Values estimated by a neural network for known or invented materials:

ML-r²SCAN gives hexagonal SrNi4In6 in #187 a reflectance (633 nm) of 60 %.
ML-r²SCAN predicts that cubic ZrPtZn2 in #216 has a reflectance (633 nm) of 54 %.
ML-r²SCAN predicts that tetragonal ScIr5Cu4 in #123 has a reflectance (633 nm) of 64 %.
ML-r²SCAN predicts that tetragonal HoPtSb2 in #129 has a reflectance (633 nm) of 56 %.
ML-r²SCAN predicts that Y5P3Mg4 in P63/m has a reflectance (633 nm) of 44 %.
ML-r2SCAN+rVV10 predicts that SnAs3Te6 in P21/m has a reflectance (633 nm) of 54 %.
ML-r²SCAN predicts that orthorhombic Ta2BN in #63 has a reflectance (633 nm) of 52 %.
ML-r²SCAN predicts that trigonal InCrGa in #156 has a reflectance (633 nm) of 59 %.
ML-r²SCAN predicts that tetragonal ZnRu2GaN in #123 has a reflectance (633 nm) of 53 %.
ML-r²SCAN predicts that tetragonal Mg5Zn4Al4 in #87 has a reflectance (633 nm) of 80 %.
ML-r²SCAN gives orthorhombic Ca12Mg4PtAu3 in #39 a reflectance (633 nm) of 74 %.
ML-r²SCAN predicts that WPdPt6 in P4/mmm has a reflectance (633 nm) of 71 %.
ML-r²SCAN predicts that orthorhombic CuNi6Zn5 in #71 has a reflectance (633 nm) of 62 %.
ML-r²SCAN predicts that monoclinic La2Ni2In3 in #12 has a reflectance (633 nm) of 56 %.
ML-r²SCAN gives tetragonal LaTaRuB2 in #119 a reflectance (633 nm) of 49 %.
ML-r²SCAN predicts that tetragonal CaSr2Cu3 in #123 has a reflectance (633 nm) of 45 %.
ML-r²SCAN predicts that Mn2PtAl3 in P4/mmm has a reflectance (633 nm) of 55 %.
ML-r²SCAN gives tetragonal Sc3Zn3In8Sn4 in #109 a reflectance (633 nm) of 73 %.
ML-r²SCAN predicts that Ca2YAl9 in R-3m has a reflectance (633 nm) of 67 %.
ML-r²SCAN gives rhombohedral KGa6FeRh8 in #148 a reflectance (633 nm) of 53 %.
ML-r²SCAN predicts that rhombohedral Ag15Ge3Pd2Au4 in #160 has a reflectance (633 nm) of 70 %.
ML-r²SCAN gives tetragonal NiAuZn4 in #123 a reflectance (633 nm) of 63 %.
ML-r²SCAN predicts that hexagonal ZrTaGaZn in #187 has a reflectance (633 nm) of 52 %.
ML-r²SCAN predicts that orthorhombic Mn6Al3Pt2Rh4 in #38 has a reflectance (633 nm) of 55 %.